{"compound": "BiVO4(010) (C2/c)/ZnPdF6(11-20) (R-3) heterostructure", "method": "ML-r2SCAN+rVV10 with HSE06 band edges", "valence band offset ΔE_v (positive if lower in the substrate) [eV]": 2.25}
{"compound": "Cu2ZnGeS4(001) (I-42m)/Ca4P2O(001) (I4/mmm) heterostructure", "method": "ML-r2SCAN+rVV10 with HSE06 band edges", "valence band offset ΔE_v (positive if lower in the substrate) [eV]": -0.44}
{"compound": "V2MoO8(010) (Cmm2)/SnSe(100) (Pnma) heterostructure", "method": "ML-r2SCAN+rVV10 with HSE06 band edges", "valence band offset ΔE_v (positive if lower in the substrate) [eV]": -1.93}
{"compound": "La2O2Se(01-11) (P-3m1)/AgScO2(01-12) (R-3m) heterostructure", "method": "ML-r2SCAN+rVV10 with HSE06 band edges", "valence band offset ΔE_v (positive if lower in the substrate) [eV]": 0.70}
{"compound": "BiOI(001) (P4/nmm)/SnO2(100) (P42/mnm) heterostructure", "method": "ML-r2SCAN+rVV10 with HSE06 band edges", "valence band offset ΔE_v (positive if lower in the substrate) [eV]": 1.94}
{"compound": "RuTe2(110) (Pa-3)/Cs2ZrCl6(110) (Fm-3m) heterostructure, coincidence cell 2", "method": "ML-r2SCAN+rVV10 with HSE06 band edges", "valence band offset ΔE_v (positive if lower in the substrate) [eV]": 3.04}
{"compound": "ScPtSb(110) (F-43m)/CuAlS2(110) (I-42d) heterostructure", "method": "ML-r2SCAN+rVV10 with HSE06 band edges", "valence band offset ΔE_v (positive if lower in the substrate) [eV]": 1.57}
{"compound": "RbLaSe2(0001) (R-3m)/SnO2(110) (P42/mnm) heterostructure", "method": "ML-r2SCAN+rVV10 with HSE06 band edges", "valence band offset ΔE_v (positive if lower in the substrate) [eV]": 3.23}
{"compound": "BeTe(110) (F-43m)/Ca2SnO4(010) (Pbam) heterostructure", "method": "ML-r2SCAN+rVV10 with HSE06 band edges", "valence band offset ΔE_v (positive if lower in the substrate) [eV]": 3.04}
{"compound": "P4/nmm SrHCl(001) on Fm-3m CrN(100)", "method": "ML-r2SCAN+rVV10 with HSE06 band edges", "valence band offset ΔE_v (positive if lower in the substrate) [eV]": -2.61}
{"compound": "LiNbO3(11-20) (R3c)/LuN(100) (Fm-3m) heterostructure", "method": "ML-r2SCAN+rVV10 with HSE06 band edges", "valence band offset ΔE_v (positive if lower in the substrate) [eV]": -3.49}
{"compound": "LiCl(100) (Fm-3m)/ScNiBi(110) (F-43m) heterostructure", "method": "ML-r2SCAN+rVV10 with HSE06 band edges", "valence band offset ΔE_v (positive if lower in the substrate) [eV]": -5.25}
{"compound": "BaTe3(001) (P-421m)/BiCuS2(001) (Pnma) heterostructure", "method": "ML-r2SCAN+rVV10 with HSE06 band edges", "valence band offset ΔE_v (positive if lower in the substrate) [eV]": -0.16}
{"compound": "MgF2(110) (P42/mnm)/SrCuAs(10-10) (P63/mmc) heterostructure", "method": "ML-r2SCAN+rVV10 with HSE06 band edges", "valence band offset ΔE_v (positive if lower in the substrate) [eV]": -7.25}
{"compound": "F-43m GaN(100) on Pnma CsPbBr3(010)", "method": "ML-r2SCAN+rVV10 with HSE06 band edges", "valence band offset ΔE_v (positive if lower in the substrate) [eV]": -1.61}
{"compound": "TlBiS2(0001) (R-3m)/ZnF2(110) (P42/mnm) heterostructure", "method": "ML-r2SCAN+rVV10 with HSE06 band edges", "valence band offset ΔE_v (positive if lower in the substrate) [eV]": 5.53}